Surrogate-model predictions

| formula | system | theory | migration barrier [eV] |
|---|---|---|---|
| MgO | Sc diffusing interstitially, q = +3 | surrogate HSE06 | 2.31 |